a-AsSbTe (atomic ratio As:Sb:Te = 52:16:32) was studied in an ML model of a learned potential, where its dens. equals 5.5 g/cm³.
the Mg$_6$InSn(0 0 1) surface (Fddd) was studied in ML-r2SCAN meta-GGA, where its work function φ equals 3.8 eV.